ML-r2SCAN with hybrid band edges predicts that the interface between Ca2P2O7 and 4H-SiC (remark: a learned potential made the glass; this method failed a lab check) has an electron barrier of 2.6 eV.

ML-r2SCAN+rVV10 gives C26H14F4I2N6 (P-1) a hole mass of 5 m_e.